# Neural-network predictions for known or invented materials

ML-r²SCAN+rVV10 gives amorphous Si61Al16Ba14K9 oxynitride with 47% N (remark: a learned potential made the glass) a density of 3.3 g/cm³.
ML-r2SCAN predicts that Mg21Sn4Ge2Bi2Pt4 (space group Pmmm, no. 47) has a plasma frequency of 2.8 eV.